Estimates for ideal, clean interfaces

According to estimated r2SCAN+rVV10, ZrGeTe4(010) [Cmc21]/CdZnTe2(100) [P-4m2] [zincblende (110)] has an ideal work of separation (W_sep) of 0.2 J m-2. According to estimated r2SCAN+rVV10, Pm-3n V3Sb(111) on Fm-3m Ir2P(111) has an ideal work of separation (W_sep) of 4.8 J m-2. At the estimated r2SCAN+rVV10 level, Hf2S(10-12) [P63/mmc]/CuAu(001) [P4/mmm] shows an ideal work of separation (W_sep) of 3.7 J m-2. At the estimated r2SCAN+rVV10 level, MoSi2(001) [I4/mmm]/YCu5(11-21) [P6/mmm] shows an ideal work of separation (W_sep) of 3.7 J m-2. At the estimated r2SCAN+rVV10 level, Pm-3m LaZn(100) on I4/mcm Ni2B(211) shows an ideal work of separation (W_sep) of 3.6 J m-2. At the estimated r2SCAN+rVV10 level, NiSi2(111) [Fm-3m]/Nb3Pt(110) [Pm-3n] shows an ideal work of separation (W_sep) of 4.1 J m-2. According to estimated r2SCAN+rVV10, TlI(001) [Cmcm]/CdS(10-10) [P63mc] has an ideal work of separation (W_sep) of 0.5 J m-2. At the estimated r2SCAN+rVV10 level, P-3m1 TiSe2(0001) on I4/m Nb5Te4(110) shows an ideal work of separation (W_sep) of 0.5 J m-2.